Estimates for ideal, clean interfaces

| Crystal | Functional | Remark | Work of separation (WoS) [J/m²] |
|---|---|---|---|
| PtGe(001) (Pnma) deposited on BaSnO3(100) (Pm-3m) | surrogate r²SCAN+rVV10 | this method failed a lab check: work of separation | 1.5 |
| R-3m Bi(0001) on P63/mmc Mg(10-10) | surrogate r²SCAN+rVV10 | - | 0.7 |